AlTi4C3 in P6_3/mmc by ML-DFT-r2SCAN -> mean linear thermal expansion at 300 K 6 ppm/K
GaCrTeO6 in P4_2nm by ML-r²SCAN+U -> shear modulus 117 GPa
NaTaO3 (120) (orthorhombic perovskite structure)–Ni (001) interface by ML-r²SCAN+rVV10 with HSE06 band edges -> electron barrier 0.4 eV
LaTeH in P63/mmc by ML-DFT-r2SCAN -> mean electron mass 0.4 electron masses